Surrogate-model predictions

compound	theory	remark	work of separation W_sep [J/m^2]
tetragonal ZrO2(100)/monoclinic BeP2(110) interface	surrogate r2SCAN+rVV10	-	0.6
tetragonal NbP(103)/rhombohedral GaF3(01-12) interface	surrogate r2SCAN+rVV10	this method failed a lab check: work of separation	0.6
cubic Cu3Au(100)/hexagonal YB2(10-11) interface	surrogate r2SCAN+rVV10	-	3.2
hexagonal Co(0001)/cubic KCl(100) interface	surrogate r2SCAN+rVV10	this method failed a lab check: work of separation	0.4
hexagonal Ru2B3(10-10)/rhombohedral GeTe(11-20) interface	surrogate r2SCAN+rVV10	this method failed a lab check: work of separation	1.7
Pm-3m CoAl(100) on R-3m Cs2O(0001)	surrogate r2SCAN+rVV10	this method failed a lab check: work of separation	0.5
rhombohedral Bi2Te3(0001)/orthorhombic Sb2S3(100) interface	surrogate r2SCAN+rVV10	-	0.2
cubic MgPd(100)/cubic Rb2Se(110) interface	surrogate r2SCAN+rVV10	this method failed a lab check: work of separation	1